These calculated values have been blurred a little, so none is exact.

The table lists the approximate r²SCAN conduction band offset (Ge relative to Si) for the interface between Ge and the Si(001) substrate as about 0.31 eV.
The short answer is that the approximate HSE06 association energy (isolated defects minus complex) for neutral defects for the V_Si-P_Si complex in c-silicon is 2.0 eV.
For InP/In₀.₅₆₂₅Ga₀.₄₃₇₅As₀.₈₇₅P₀.₁₂₅, pseudomorphic on InP(001), the approximate HSE06 + SOC conduction band offset (second layer relative to the first layer) is about -0.36 eV.
Method: approximate r2SCAN+rVV10 with HSE06 band edges; property: conduction band offset (film relative to the substrate); structure: a CuSbS₂(100)/Sb₂Te₃(0001) junction; value: 0.99 eV.
The approximate r2SCAN with hybrid band edges result for the conduction band offset (insulator minus the semiconductor) of amorphous Hf₀.₉Ca₀.₁O₁.₉ on Si (remark: a learned potential made the glass; this method failed its lab check) is 1.80 eV.
Applied to the Sc_Mg-Li_Mg complex in B1 magnesium oxide, approximate HSE06 gives the association energy (isolated defects minus complex) for neutral defects as about 6.23 eV.
The approximate HSE06 association energy (isolated defects minus complex) for neutral defects for the Be_C-Al_C complex in cubic diamond (carbon) is 5.30 eV.
The entry for the Ge/Si₀.₂₅Ge₀.₇₅(001) heterojunction with an interfacial Ge or Si atom replaced by Bi (1.59 x 10^14 cm^-2) (remark: the alloy is an ordered stand-in) records the approximate r²SCAN segregation energy from bulk Ge as about 0.04 eV.
If you need the association energy (isolated defects minus complex) for Fermi level at the conduction band minimum for Sn on Ga's site next to a vacancy of O in beta-Ga2O3 (C2/m), approximate HSE06 gives 0.65 eV.
